Estimates, from a fitted model

ML-estimated shear modulus [GPa]:
GaZr$_{6}$SiC$_{4}$: 116
Ni4Sb5.42Sn6.58: 41.3
NiSrSb [P6$_{3}$/mmc, hexagonal]: 28.0
Ta$_{0.75}$Ti$_{0.25}$Cr$_{2}$: 97
Ba$_{0.92}$Sn$_{4}$Ni$_{4}$Sb$_{8}$: 43.2
Dy$_{2}$Se$_{3}$: 32.8
Ga$_{2}$SeO$_{6}$: 75
Co$_{65}$Fe$_{23}$Ca$_{12}$: 57
Cr$_{2}$SrSm$_{2}$O$_{7}$: 97
K$_{2}$O$_{5}$: 8.6
Mg4Si2Mo3C3: 84
LaAl0.44Ni4.56: 58
Nd$_{2}$Ti$_{0.6}$Zr$_{1.4}$O$_{7}$: 86
GaCrGe [Cmcm, orthorhombic]: 56
Cu2Ga0.12Ge0.88Se3 [Imm2]: 21.9
La2CaAl2O7: 98
CsV2FeS7: 11.3
H$_{2}$Pt: 38.1
EuBr3: 11.0
LaAl$_{0.53}$Ga$_{4.47}$: 39.9
In$_{1.95}$Bi$_{0.05}$Fe$_{3}$Ge$_{3}$O$_{12}$ [Ia-3d, cubic]: 64
LuOs3: 94
Ti$_{2}$CeC$_{0.3}$Cu$_{0.7}$ [P6$_{3}$/mmc, hexagonal]: 33.2
BiSF: 22.4